Machine-learning estimates, not calculations

Q: What does ML-estimated r²SCAN+rVV10 give for the Ti$_{3}$SiC$_{2}$(0001) [P6$_{3}$/mmc]/RbHoSe$_{2}$(0001) [R-3m] interface (remark: this method failed a lab check: work of separation)?
A: The work of separation W$_{sep}$ is 0.45 J m-2.

Q: What does ML-estimated r²SCAN+rVV10 give for the Ti(0001) [P6$_{3}$/mmc]/CaSe(100) [Fm-3m] interface (remark: this method failed a lab check: work of separation)?
A: The work of separation W$_{sep}$ is 1.25 J m-2.